Surrogate-model predictions

zinc-blende GaAs, Fe(i) carrying total charge +3
functional: estimated r2SCAN
migration barrier: 0.83 eV

SiC (P63mc), Mg_i carrying total charge 0, 4H
functional: ML-predicted r2SCAN
migration energy: 2.11 eV

AlN, Ni interstitial carrying total charge +1, wurtzite
functional: ML-r2SCAN
energy barrier for diffusion (excluding formation): 1.02 eV

wurtzite GaN, +3 state of mobile interstitial Mn
functional: estimated r2SCAN
activation energy for migration: 1.31 eV

BeO (P63mc), Re migration by the vacancy mechanism, wurtzite, on Be's site, paired with a vacancy of Be, charge -2
functional: ML-estimated r2SCAN
migration barrier: 2.44 eV

CdTe, Ta_int(0), zinc-blende
functional: ML-r2SCAN
hopping barrier for long-range diffusion: 0.87 eV

tetragonal ZrO2, diffusing Sb interstitials [+5]
functional: estimated r2SCAN
hopping barrier for long-range diffusion: 2.83 eV

ZnTe (F-43m), Zn-site B with an adjacent Zn vacancy in the -1 charge state, zinc-blende
functional: surrogate r2SCAN
diffusion barrier: 1.82 eV

Y2O3 (Ia-3), Cl hopping via vacancies, bixbyite, on O's site, paired with a vacancy of O, charge +1
functional: ML-predicted r2SCAN
long-range migration barrier: 2.79 eV

hexagonal lanthanum oxide (P-3m1), vanadium hopping between interstitial positions, singly positive
functional: ML-estimated hybrid DFT (HSE06)
migration barrier: 1.27 eV

Cu2O, interstitial Al atoms with charge +3, cuprite
functional: ML-predicted HSE06
migration enthalpy: 0.9 eV

hafnon, HfSiO4, interstitial Sb atoms [+1]
functional: ML-r2SCAN
kinetic barrier to long-range diffusion: 0.63 eV

Si2N2O (Cmc21), C_int in the +2 charge state, orthorhombic
functional: estimated r2SCAN
migration barrier: 1.33 eV

WS2, interstitial Hf atoms carrying total charge +2, bulk 2H
functional: ML-estimated r2SCAN
diffusion barrier: 1.6 eV

GaP (F-43m), nitrogen hopping via vacancies, zinc-blende, on P's site, paired with a vacancy of P, charge +3
functional: estimated HSE06
activation energy for migration: 2.4 eV

CaF2, Nb on the Ca site paired with a Ca vacancy in charge state +1, fluorite-type
functional: surrogate r2SCAN
kinetic barrier to long-range diffusion: 2.69 eV

fluorite-type CoSi2, He in interstitial configuration
functional: surrogate r2SCAN
migration barrier: 0.28 eV

wurtzite ZnO, -2 state of C(O) diffusing via V(O)
functional: ML-predicted HSE06
migration barrier: 2.87 eV

BAs (F-43m), +1 state of interstitial Ni atoms, zinc-blende
functional: ML-r2SCAN
migration barrier: 1.02 eV

Al2O3 (R-3c), Fe in interstitial configuration with charge 0, corundum
functional: ML-r2SCAN
long-range migration barrier: 2.04 eV

TiO2 (I41/amd), vanadium migration by the interstitial mechanism, anatase, charge +3
functional: ML-predicted r2SCAN
migration barrier: 1.18 eV

In2O3, -3 state of the Ga_In-V_In pair, bixbyite
functional: surrogate HSE06
migration barrier: 2.13 eV

rock-salt MgO, vacancy-assisted As on Mg sites (with V_Mg), q = -1
functional: ML-estimated r2SCAN
activation energy for migration: 2.55 eV

rock-salt ZrN, N-site Pd with an adjacent N vacancy
functional: ML-estimated r2SCAN
migration barrier: 3.67 eV